Estimates for ideal, clean interfaces

ML-predicted r2SCAN+rVV10 gives the hexagonal WC(10-10)/hexagonal NiSb(10-11) interface a work of separation of 3.31 J/m2. ML-predicted r2SCAN+rVV10 predicts that the fcc Rh(100)/α-Ga(001) interface has a work of separation of 4.33 J/m2. ML-predicted r2SCAN+rVV10 gives P63/mmc Mg(0001) on I4/mcm Ta2Ni(110) a work of separation of 2.82 J/m2. ML-predicted r2SCAN+rVV10 predicts that the hexagonal YGa2(0001)/hexagonal InN(0001)A interface (remark: this method failed a lab check: work of separation) has a work of separation of 3.18 J/m2. ML-predicted r2SCAN+rVV10 gives F-43m TaRuSb(110) on Pm-3m Ca3BiN(110) a work of separation of 1.15 J/m2. ML-predicted r2SCAN+rVV10 predicts that the rhombohedral RbSmO2(10-11)/tetragonal Sr4As2O(001) interface has a work of separation of 0.33 J/m2. ML-predicted r2SCAN+rVV10 predicts that the cubic CdSe(100)/tetragonal Ba2ZrO4(001) interface has a work of separation of 0.87 J/m2. ML-predicted r2SCAN+rVV10 predicts that the hexagonal KSnAs(10-10)/hexagonal SrAs(10-10) interface has a work of separation of 0.79 J/m2. ML-predicted r2SCAN+rVV10 predicts that the FeB-type ZrGe(110)/rhombohedral Ba2NF(10-14) interface (remark: this method failed a lab check: work of separation) has a work of separation of 1.39 J/m2. ML-predicted r2SCAN+rVV10 gives the tetragonal ZnF2(100)/monoclinic ZnWO4(010) interface a work of separation of 0.7 J/m2. ML-predicted r2SCAN+rVV10 predicts that the CrB-type NiB(010)/monoclinic Nb2Se3(10-1) interface has a work of separation of 0.96 J/m2. ML-predicted r2SCAN+rVV10 predicts that the rhombohedral RbErO2(0001)/hexagonal Sc2O2S(0001) interface has a work of separation of 0.31 J/m2. ML-predicted r2SCAN+rVV10 predicts that NaTaO3(120) covered by Re(0001) (remark: this method failed a lab check: a work of adhesion's change between two substrates) has a work of separation of 1.21 J/m2. ML-predicted r2SCAN+rVV10 gives the C15 YPt2(111)/cubic Pd3Sn(111) interface a work of separation of 3.31 J/m2. ML-predicted r2SCAN+rVV10 predicts that the C15 YPt2(100)/tetragonal HfSiS(001) interface has a work of separation of 1.38 J/m2. ML-predicted r2SCAN+rVV10 predicts that the orthorhombic RuB2(110)/tetragonal AlGaAs2(112) [zincblende (110)] interface (remark: this method failed a lab check: work of separation) has a work of separation of 2.08 J/m2.